Note: every value here is a machine-learned estimate of the named method's result; none was calculated or measured. Some random noise has been added.

Using estimated r2SCAN, we find that the segregation energy (dopant energy at the best interface site minus that inside the semiconductor) for one Sb atom in place of a host Si atom at the boundary between Si(001) and a film of NiZn (relaxed from COD 1538139) (remark: an idealized interface) is -0.7 eV.
Estimated r2SCAN puts the interface segregation energy (referenced to the dopant inside the semiconductor, negative if the best interface site attracts it) for the Li_i defect at the CoSi2/Si(110) interface (remark: an idealized interface) at -0.6 eV.
Within the estimated r2SCAN approximation, the segregation energy (best interface site versus semiconductor bulk, negative values favour pile-up) for the B_Si substitutional defect at the interface that Si(001) forms with Eu (remark: an idealized interface) takes the value -1.09 eV.
For a single N atom replacing Ge at the boundary between Ge(110) and a film of Er3Si5 (AlB2 type with ordered vacancies) (remark: an idealized interface), we find the estimated r2SCAN dopant segregation energy (best interface site relative to the semiconductor interior, negative if the interface is preferred) to be -2.74 eV.
The entry for P occupying one Ge site at the Ge(111) face beneath a layer of W (bcc) (remark: an idealized interface) records the estimated r2SCAN bulk-to-interface segregation energy as -1.5 eV.
The estimated r2SCAN prediction for the interface segregation energy (referenced to the dopant inside the semiconductor, negative if the best interface site attracts it) of one vanadium atom in an interstitial position at the amorphous TiO2/Si(001) interface (remark: an idealized interface; a learned potential made the glass) is about 0.1 eV.
For Zn at a site normally held by Ge at the buried interface of Na (bcc)-covered Ge(111) (remark: an idealized interface), the segregation energy (final minus initial energy as the dopant leaves the semiconductor interior for the best interface site) at the estimated r2SCAN level of theory is -0.5 eV.
Question: For Na (bcc) on Si(001) with the S_Si substitutional defect at the interface (remark: an idealized interface), what is the interface segregation energy in estimated r2SCAN? Answer: -2.9 eV.
